Output of a DFT surrogate (not first-principles results):

* tetragonal FeBe2Si3(111) slab in I4cm: ML-DFT (r2SCAN) surface energy 1.50 J/m²
* orthorhombic Bi6Cu5O12(110) slab in Cmcm: ML-r2SCAN+U surface energy 0.41 J/m²
* trigonal EuMn2As2(0001) slab in P-3m1: ML-r2SCAN+rVV10 surface energy 1.09 J/m²
* Be2Ga2PN5 in C2, (20-1) surface: ML-DFT (r2SCAN) surface energy 2.32 J/m²
* Sc6Ti4CoPtN9 in P42/mnm, (111) surface: ML-DFT (r2SCAN) surface energy 1.75 J/m²
* Rb2CuP in P63/mmc, (0001) surface: ML-r2SCAN+rVV10 surface energy 0.19 J/m²
* orthorhombic Th3MnSi5(101) slab in Imma: ML-DFT (r2SCAN) surface energy 1.27 J/m²
* cubic Be3ZnTe4(221) slab in P-43m: ML-DFT (r2SCAN) surface energy 0.53 J/m²